compound; symmetry; case; method; remark; result
Cu2ZnSiTe3S; #8; Ga-for-Cu substitution (Ga_{Cu}), growth conditions giving the lowest defect formation energy; ML-r²SCAN with HSE06 band edges; further charges may be stable; defect formation energy with E_F halfway between the VBM and CBM 1.89 eV
ζ-Fe2N-type Mo2C(101)/Co(0001) interface; -; -; ML-r²SCAN+rVV10; this method failed a lab check; separation work 4.00 J/m^2
Ag2SiTeSe4; #1; -; ML-HSE06; -; estimated band gap 1.29 eV
a-Al2O3–largely disordered Bi3Pt interface; -; -; ML-r2SCAN; "a learned potential made the glass; this method failed a lab check"; Φ_m,eff 4.20 eV
a-SiO2/a-HfO2 heterostructure with a ternary oxide interlayer of 75 cation% La and 25 cation% Ca; -; -; ML-r2SCAN; "a learned potential made the glass; this method failed a lab check; the HfO2 is largely crystalline"; threshold voltage shift -0.736 V
lutetium(III) telluride; #70; Zr-for-Lu substitution (Zr_{Lu}); ML-r²SCAN+rVV10 with HSE06 band edges; further charges may be stable; (+/0) CTL above the VBM 0.85 eV
TiMn5N2O12(01-12) surface; #165; -; ML-r2SCAN; -; E_vac − E_VBM 5.26 eV
Ta2Mn9B13(001) surface; #140; -; ML-r2SCAN; -; surface energy 2.35 J/m^2
amorphous As51Al38Sc11 oxide; -; -; ML-HSE06; a learned potential made the glass; estimated E_g (with band tails) 4.87 eV
CdF2(110) with a LiF(100) overlayer; -; -; ML-r²SCAN+rVV10; this method failed a lab check; ideal work of separation (W_sep) 0.63 J/m^2
calcium metasilicate; #15; Na-for-Ca substitution (Na_{Ca}), growth conditions giving the lowest defect formation energy; ML-r²SCAN with HSE06 band edges; further charges may be stable; defect formation energy with E_F halfway between the VBM and CBM 0.00 eV
non-crystalline Sn0.62Ga0.3Zn0.08O1.77; -; -; ML-r2SCAN; a learned potential made the glass; DC dielectric constant 13.9
RaTmFeSe4; P4/nbm; -; ML-r²SCAN+rVV10, without spin-orbit coupling, over all directions; -; average electron effective mass 3.3 mₑ
YScxIn1−xO3 (x = 0.25)–BaTiO3 heterointerface, coherently strained to (001)-oriented Sr0.5Pb0.5ZrO3; -; -; an ML model of a dielectric-dependent hybrid+SOC; this method failed a lab check; ΔE_c (BaTiO3 relative to YSc0.25In0.75O3) -1.84 eV
Li2NaCl3(10-12) surface; #164; -; ML-r2SCAN; -; E_vac − E_VBM 7.20 eV
CaFe5O7; #63; interstitial Fe (Fe_{i}) diffusion, ion charge: 3, path: the easiest; ML-r²SCAN on a learned potential's paths; -; migration energy barrier 1.06 eV